Estimated by a model fitted to DFT

formula; space group; case; theory; remark; result
sapphire (aluminium oxide); -; Ta-for-Al substitution adjacent to an interstitial Be atom; ML-predicted HSE; -; binding energy (positive if they attract) (Ta_Al(+2) + Be_i(+2) → Ta_Al–Be_i(+4)) -1.46 eV
rutile TiO2; P42/mnm; Al on Ti's site next to C on O's site; ML-HSE; -; binding energy (positive if they attract) (Fermi level at mid-gap) 1.01 eV
indium(III) phosphide; -; W-for-In substitution adjacent to an interstitial H atom; surrogate HSE; -; binding energy (positive if they attract) (W_In(0) + H_i(+1) → W_In–H_i(+1)) 0.93 eV
2H-molybdenum(IV) sulfide; P63/mmc, hexagonal; Al-for-Mo substitution adjacent to a Ga-for-Mo substitution; ML-HSE; -; binding energy (positive if they attract) (Al_Mo(-2) + Ga_Mo(-1) → Al_Mo–Ga_Mo(-3)) -0.28 eV
2H-tungsten diselenide; -; Re-for-W substitution adjacent to a Sr-for-W substitution; surrogate HSE; shallow levels aren't counted; transition level above valence band (+1/0) 0.16 eV
HfZrO4; Pc; C on O's site next to Ge on Zr's site, an ordered alloy; surrogate HSE; -; binding energy (positive if they attract) (Fermi level at the conduction band's bottom) -1.35 eV
orthorhombic hafnium dioxide; Pca21, orthorhombic; Sc-for-Hf substitution adjacent to a Ta-for-Hf substitution; surrogate HSE; -; binding energy (positive if they attract) (between neutral defects) 4.22 eV
silicon; -; substitutional Pd impurity adjacent to a substitutional S impurity; ML-HSE; -; binding energy (positive if they attract) (Pd_Si(0) + S_Si(+1) → Pd_Si–S_Si(+1)) 1.54 eV
GeO2; P42/mnm; Cr migration by the interstitial mechanism, rutile, charge +1; ML-predicted r²SCAN; -; migration barrier 0.54 eV
beta-silicon nitride; -; Ca-for-Si substitution adjacent to a Zr-for-Si substitution; ML-predicted HSE; shallow levels aren't counted; transition level above valence band (+1/0) 0.27 eV
cubic carbon; Fd-3m, cubic; migration of the Pt interstitial, diamond-cubic, q=+2; estimated r²SCAN; -; migration barrier 4.15 eV
cubic indium sesquioxide; Ia-3, cubic; vacancy-assisted diffusion of substitutional C on In sites, bixbyite, q=-2; estimated r²SCAN; -; migration barrier 2.57 eV
4H-silicon carbide; P63mc, hexagonal; Ti-for-Si substitution adjacent to a Ti-for-Si substitution; estimated HSE; -; binding energy (positive if they attract) (Fermi level at the conduction band's bottom) 0.15 eV
HfSiO4; I41/amd; Fe on Si's site next to interstitial F; ML-estimated HSE; -; binding energy (positive if they attract) (Fe_Si(+1) + F_i(0) → Fe_Si–F_i(+1)) 1.12 eV
monoclinic gallia; C2/m, monoclinic; vacancy-assisted diffusion of substitutional C on O sites, β-phase, q=-2; ML-predicted r²SCAN; -; migration barrier 3.59 eV
gallium(III) nitride; -; N vacancy defect adjacent to a Ga self-interstitial; ML-estimated HSE; -; binding energy (positive if they attract) (v_N(+1) + Ga_i(+3) → v_N–Ga_i(+4)) 0.17 eV